Neural-network predictions for real and hypothetical materials.

YZn3/Si(100) Schottky junction, with interfacial W by ML-r²SCAN → interface energy 0.77 J/m²
ZrGa2/α-Ga2O3(11-20) Schottky junction by ML-r²SCAN → interface energy -1.15 J/m²
VIr3 on β-Ga2O3(100) by ML-r²SCAN → interface energy 2.45 J/m²
HfOs on In2AsP(001) by ML-r²SCAN → interface energy 0.61 J/m²
Mo3Ge/InGaP2(001) Schottky junction by ML-r²SCAN → interface energy 0.85 J/m²
Au2Ga on Si(111) by ML-r²SCAN → interface energy 0.34 J/m²
La2Sn5/BP(110) Schottky junction by ML-r²SCAN → interface energy 1.09 J/m²
Ni2Ge/ZnS(001) Schottky junction by ML-r²SCAN → interface energy 1.31 J/m²